MnMg$_{3}$O$_{4}$ [#166] / ML-r²SCAN / effective mass (holes): 5.1 m₀
SrCdS$_{2}$O$_{8}$ [#4] / ML-HSE / high-frequency dielectric constant: 2.60
PtMgO$_{3}$ [#63] / ML-r²SCAN / electronic part of the relative permittivity at the r²SCAN level: 6.28
Cmcm SnSe(010)/Cmc2$_{1}$ Sr$_{2}$Nb$_{2}$O$_{7}$(010) interface / ML-r²SCAN+rVV10 (remark: this method failed a lab check) / work of separation per unit area: 0.41 J/m^2
P2$_{1}$/c BaO$_{2}$H$_{2}$(001) with a P6$_{3}$/mmc Tb(0001) overlayer / ML-r²SCAN+rVV10 with HSE06 band edges (remark: this method failed a lab check; 4f levels left out) / E$_{c}$ − E$_{F}$ at the interface: 1.23 eV
C$_{18}$H$_{26}$ [#2] / ML-HSE / high-frequency dielectric constant: 2.71
TaCsTeO$_{6}$ [#91] / ML-r²SCAN+D4 / low-frequency dielectric constant: 18.6
Ga$_{2}$Rh$_{2}$Hf [#164] / ML-r²SCAN / G: 44.1 GPa